compound; symmetry; system; theory; remark; result
CuCrF8; I4/m; -; ML-r2SCAN+U; -; modulus of rigidity 13.6 GPa
AcScO3; R-3; -; ML-HSE06; -; high-frequency relative permittivity 3.96
PtGa2/β-Ga2O3(-201) Schottky junction; -; -; ML-r2SCAN; -; interface energy 1.20 J m⁻²
(110)-oriented Nb15Te2Se4O6 surface; P42/n; -; ML-r2SCAN; -; vacuum work function 3.60 eV
(111)-oriented CuPt3O4 surface; Pm-3n; -; an ML model of the study of adsorption in HSE06 (starting from r2SCAN's structures); -; energy of fluorine adsorption with the Heyd–Scuseria–Ernzerhof (HSE06) functional 0.23 eV
BaLa3Mo2As7S3; Cm; neutral La vacancy defect (VLa), La-rich growth conditions; ML-r2SCAN; -; energy of formation 6.19 eV
AgGeSbO5; C2/c; Gd incorporated on the Ag sublattice (GdAg), defect formation energy minimized over growth conditions; ML-r2SCAN with HSE06 band edges; further charges may be stable; defect formation energy at mid-gap 0.08 eV
AlN; P63mc; Mg on Al's site; ML-r2SCAN; further charges may be stable; (0/1-) level relative to the valence band maximum 0.86 eV
(10-1)-oriented KSb surface; P21/c; -; ML-r2SCAN+rVV10; -; E_surf 0.26 J m⁻²
(0001)-oriented Ra3Nb2VO9 surface; P-3m1; -; ML-r2SCAN+U; -; E_surf 1.22 J m⁻²
Zn4CdTe5; P63/mmc; -; ML-HSE06+D3; -; estimated band gap 1.55 eV
Na3Hf2O7; I4/mmm; (102) surface; ML-r2SCAN; -; vacuum work function 5.46 eV